Surrogate-model predictions

At the ML-predicted r2SCAN+rVV10 level, RuAl(100) (Pm-3m) on a TaIr3(100) (Pm-3m) substrate shows a separation work of 6.32 J m-2. According to ML-predicted r2SCAN+rVV10, CdZnTe2(112) (P-4m2) [zincblende (110)] on a MgCl2(0001) (P-3m1) substrate has a separation work of 0.15 J m-2. At the ML-predicted r2SCAN+rVV10 level, Ti3InN(100) (Pm-3m) on a Co(0001) (P63/mmc) substrate shows a separation work of 4.12 J m-2. According to ML-predicted r2SCAN+rVV10, P63/mmc PtSb(10-10) on Pnma SrRuO3(010) has a separation work of 1.07 J m-2. According to ML-predicted r2SCAN+rVV10, NbGa3(001) (I4/mmm) on a Pt2Si3(10-10) (P63/mmc) substrate has a separation work of 2.36 J m-2. According to ML-predicted r2SCAN+rVV10, Li(100) (Im-3m) on a RbAlF4(001) (P4/mbm) substrate (remark: this method failed a lab check: work of separation) has a separation work of 0.24 J m-2. According to ML-predicted r2SCAN+rVV10, Au(001) on NiSi2(110) (fluorite structure) (remark: this method has passed no lab check, and failed one on pairs that react) has an ideal work of separation (W_sep) of 2.46 J m-2. According to ML-predicted r2SCAN+rVV10, Bi4Si3O12(110) (I-43d) on a SrZrO3(110) (Pm-3m) substrate has a separation work of 1.15 J m-2.